Rough figures, taken from calculations and perturbed at random.

For the activation barrier for migration along the (0 0 1) plane (upper bound) for diffusion of arsenic-site nitrogen via arsenic vacancies in ordered zinc-blende InGaAs$_{2}$ (P$\bar{4}$m2, q = +1), the approximate r2SCAN value is 2.9 eV.
According to approximate HSE06 + SOC, the barrier height for electrons going from Hg$_{0.1875}$Zn$_{0.3125}$Cd$_{0.5}$S to Hg$_{0.3125}$Zn$_{0.6875}$S$_{0.6875}$Se$_{0.3125}$ for Hg0.1875Zn0.3125Cd0.5S/Hg0.3125Zn0.6875S0.6875Se0.3125 on GaAs(001) equals about 0.1 eV.
Turning to P63/mmc Pt2Si3(0001) on P63/mmc MoSe2(0001) (remark: this method failed a lab check: a barrier's change between two metals on one substrate), the approximate r2SCAN+rVV10 with HSE06 band edges hole injection barrier amounts to 1.0 eV.
The table lists the approximate r2SCAN+rVV10 with HSE06 band edges barrier height for electrons going from MoS$_{2}$ to MoTeS for MoTeS on MoS2 as about -0.8 eV.
Going by approximate r2SCAN, the band offset shift (In$_{0.5}$Ga$_{0.5}$As − InP) for the Sb-for-As or Sb-for-P substitution at the heterointerface of In$_{0.5}$Ga$_{0.5}$As on (001)-oriented InP (2D concentration of 0.72×10¹⁴ atoms per cm²) should be 0.00 eV.
Within the approximate r2SCAN approximation, the work per unit area to separate the interface without relaxation for NiRe on amorphous HfSiO4 (remark: a learned potential made the glass) takes the value about 1.05 J m-2.
Checked the approximate r2SCAN E$_{b}$ (positive = bound) for C$_{\mathrm{O}}^{×}$ + La$_{\mathrm{Hf}}$′ ⇌ (C$_{\mathrm{O}}$–La$_{\mathrm{Hf}}$)′ for a carbon–lanthanum defect pair (CO–LaHf) in HfZrO$_{4}$ (Pc, compositionally ordered alloy) and got about 0.7 eV.
With approximate PBE0, the E$_{b}$ (positive = bound) for La$_{\mathrm{Zr}}^{×}$ + Y$_{\mathrm{Zr}}^{×}$ ⇌ (La$_{\mathrm{Zr}}$–Y$_{\mathrm{Zr}}$)$^{×}$ for a lanthanum–yttrium defect pair (LaZr–YZr) in ZrSiO$_{4}$ (I4$_{1}$/amd) is about 0.35 eV.
Note on Ti$_{2}$AlN(0001) on a MnAs(10$\bar{1}$0) substrate: work of separation W$_{sep}$ with approximate r2SCAN+rVV10 is 3.41 J m-2.
In the case of In0.4375Al0.5625As0.75P0.25/In0.1875Ga0.8125As0.875P0.125 on InP(001), the barrier height for electrons going from In$_{0.4375}$Al$_{0.5625}$As$_{0.75}$P$_{0.25}$ to In$_{0.1875}$Ga$_{0.8125}$As$_{0.875}$P$_{0.125}$ from approximate HSE06 + SOC is -0.28 eV.
For the energy to transfer the dopant from the In$_{0.5}$Ga$_{0.5}$As interior to the interface for the Te-for-As or Te-for-P substitution at the heterointerface of In$_{0.5}$Ga$_{0.5}$As on (001)-oriented InP (2D concentration of 1.43×10¹⁴ atoms per cm²), the approximate r2SCAN value is about 0.2 eV.
In the approximate HSE06 description of the interface of AlAs on GaAs(001), the barrier height for holes going from AlAs to GaAs is about -0.36 eV.
Next is a magnesium–silicon defect pair (MgAl–SiAl) in alpha-Al$_{2}$O$_{3}$ (R$\bar{3}$c) (remark: some electrons of Mg_Al–Si_Al(-4) may be the host's own), where approximate PBE0 puts the E(2-/4-) - E$_{VBM}$ at 9.08 eV.
According to approximate HSE06, the three-dimensional migration energy for lithium interstitial migration in zinc-blende ZnS (F$\bar{4}$3m, q = +1) equals 0.29 eV.
If approximate r2SCAN is used for the Mn-for-Ga or Mn-for-In substitution at the heterointerface of In$_{0.5}$Ga$_{0.5}$As on (001)-oriented InP (2D concentration of 1.43×10¹⁴ atoms per cm²), the resulting energy to transfer the dopant from the In$_{0.5}$Ga$_{0.5}$As interior to the interface is 0.08 eV.
